Estimates, from a fitted model

It is known that Bi₂MgTe₂Br₄ has an ML-estimated enthalpy of formation of -0.83 eV atom⁻¹.
Yes — the room-temperature ML-estimated formation enthalpy of SnCdCs₂Br₈ is -1.39 eV/atom.
-- ML-estimated formation enthalpy of H2PdO3 is -0.56 eV/atom
The ML-estimated heat of formation of Al₅Ti₆Sc equals -0.32 eV/atom.
OK so MgNi3 has an ML-estimated heat of formation of -0.21 eV/atom.